Q: What does ML-r2SCAN meta-GGA give for amorphous lanthanum aluminum silicon oxide (La0.56Al0.37Si0.07O1.535) (remark: a learned potential made the glass)?
A: The formation energy per atom is -3.4 eV per atom.

Task: estimate the ML-r2SCAN+D3 result for amorphous Te-Ge-Se-Sb (20 at.% Ge, 19 at.% Se and 9 at.% Sb, balance Te) (remark: a learned potential made the glass).
Answer: formation energy per atom 0.0 eV per atom